# Neural-network predictions for materials that may not exist (not first-principles results)

ML-r2SCAN+rVV10 run on C12Ca10N4O6 (space group C2/c, No. 15) finished: mean electron mass = 1.9 m_e
ML-r2SCAN+U run on manganese vanadium oxide (MnV2O7) (space group Pa-3, No. 205) finished: mean electron mass = 1.6 m_e
ML-r2SCAN+U run on FeSc3O6 (space group Pna21) finished: mean electron mass = 29 m_e
ML-r²SCAN run on barium hafnium rhenium nitride (Ba2HfReN5) (space group P4/nmm, No. 129) finished: mean electron mass = 0.6 m_e
ML-r²SCAN run on calcium zirconium oxide (Ca2ZrO4) (space group I4/mmm, No. 139) finished: mean electron mass = 0.6 m_e
ML-r2SCAN+U run on W3Sb2O12 (space group R32, No. 155) finished: mean electron mass = 4 m_e
ML-r²SCAN run on Sr(CoF4)2 (space group C2/m, No. 12) finished: mean electron mass = 28 m_e
ML-r2SCAN+rVV10 run on cesium tin telluride (Cs2SnTe3) (space group P-1, No. 2) finished: mean electron mass = 1.2 m_e
ML-r²SCAN run on K3TlB14H20 (space group P-6, No. 174) finished: mean electron mass = 1.7 m_e
ML-r²SCAN run on Bi2SF4 (space group P42/mnm) finished: mean electron mass = 0.4 m_e
ML-r2SCAN+rVV10 run on Th3O4Te2 (space group I4/mmm, No. 139) finished: mean electron mass = 0.9 m_e
ML-r2SCAN+rVV10 run on K3NaNp2S6 (space group C2/m) finished: mean electron mass = 14 m_e
ML-r²SCAN run on Mg3Cu3As4P2O21 (space group P21/c, No. 14) finished: mean electron mass = 16 m_e
ML-r²SCAN run on lithium zirconium titanium fluoride (Li10Zr3Ti2F30) (space group Cm, No. 8) finished: mean electron mass = 38 m_e
ML-r2SCAN+rVV10 run on C4H3ClN2 (space group P21/c, No. 14) finished: mean electron mass = 4 m_e
ML-r2SCAN+U run on lithium gallium chromium oxide (Li7GaCr6O14) (space group R-3, No. 148) finished: mean electron mass = 8 m_e
ML-r2SCAN+rVV10 run on cesium gold zirconium telluride (Cs2Au2ZrTe4) (space group C222, No. 21) finished: mean electron mass = 0.5 m_e
ML-r²SCAN run on BaYON (space group Pca21, No. 29) finished: mean electron mass = 0.5 m_e
ML-r2SCAN+U+rVV10 run on VCu4PCl16 (space group C2/m, No. 12) finished: mean electron mass = 8 m_e
ML-r2SCAN+U+rVV10 run on calcium manganese bromide (CaMn2Br6) (space group P-31m, No. 162) finished: mean electron mass = 3 m_e
ML-r2SCAN+U run on potassium molybdenum oxide (KMo5O13) (space group P21, No. 4) finished: mean electron mass = 2.2 m_e
ML-HSE06 with spin-orbit coupling where it matters, over all directions run on Ga5IrGe3O15 (space group P21/m), carriers: electrons finished: mean electron mass = 0.3 m_e
ML-r2SCAN+rVV10 run on Ba6MgIn6Hg2As12 (space group C2/m, No. 12) finished: mean electron mass = 0.18 m_e
ML-r2SCAN+rVV10 run on AuSbS2 (space group P3121) finished: mean electron mass = 0.4 m_e
ML-r²SCAN run on cadmium tin oxide (Cd2SnO4) (space group Cmmm, No. 65) finished: mean electron mass = 0.19 m_e
ML-r2SCAN+U run on PSbF5 (space group P31) finished: mean electron mass = 1.9 m_e
ML-r²SCAN run on BeZn2TeSe2 (space group P42/mnm, No. 136) finished: mean electron mass = 0.24 m_e
ML-r2SCAN+rVV10 run on vacancy-ordered double perovskite Rb2TiBr6 finished: mean electron mass = 2.5 m_e
ML-r2SCAN+rVV10 run on Cd2AsCl2 (space group P21/c, No. 14) finished: mean electron mass = 0.5 m_e
ML-r2SCAN, without spin-orbit coupling, over all directions run on thallium molybdenum selenide (Tl2MoSe4) (space group P31m, No. 157) finished: mean electron mass = 1.3 m_e
ML-r2SCAN+rVV10 run on RbPuTeS (space group R3m) finished: mean electron mass = 11 m_e
ML-r2SCAN+rVV10 run on lithium thallium aluminum selenide (Li2TlAlSe4) (space group I-4, No. 82) finished: mean electron mass = 0.4 m_e